Calculated results with some random noise added

When a nearest-neighbor pair of Cl at a C site and C in place of one Si atom in 4H-SiC is calculated with approximate HSE06 (remark: C_Si–Cl_C can rearrange into a lower defect), the binding energy for C_Si(0) + Cl_C(+3) → C_Si–Cl_C(+3) is 1.78 eV.
We ran approximate HSE06 on the V_Ga defect and Al substituting for Ga on neighbouring sites in wurtzite GaN and found that its charge-conserving binding energy for Al_Ga(0) + v_Ga(0) → Al_Ga–v_Ga(0) is -0.04 eV.